{"compound": "a-InZrAlOx (In:Zr:Al = 68:19:13)", "method": "ML-DFT (r2SCAN)", "remark": "a learned potential made the glass", "static k value": 16.8}
{"compound": "a-ZnSiGaSnOx (Zn:Si:Ga:Sn = 66:14:13:7)", "method": "ML-DFT (r2SCAN)", "remark": "a learned potential made the glass", "static k value": 11.3}